Machine-learning estimates, not calculations

{"formula": "wurtzite aluminum nitride", "sg": "P63mc", "case": "pair made of a phosphorus-on-aluminum substitution and a zirconium-on-aluminum substitution", "xc": "ML-predicted hybrid DFT (HSE06)", "remark": "shallow levels aren't counted", "ε(+1/0) − Ev [eV]": 4.29}
{"formula": "ferroelectric orthorhombic hafnia", "case": "pair made of a molybdenum-on-hafnium substitution and a scandium-on-hafnium substitution", "xc": "ML-hybrid DFT (HSE06)", "remark": "shallow levels aren't counted", "ε(0/-1) − Ev [eV]": 3.41}
{"formula": "theta-aluminum oxide", "case": "pair made of a copper-on-aluminum substitution and a tellurium-on-oxygen substitution", "xc": "estimated hybrid DFT (HSE06)", "remark": "shallow levels aren't counted", "ε(+4/+3) − Ev [eV]": 0.35}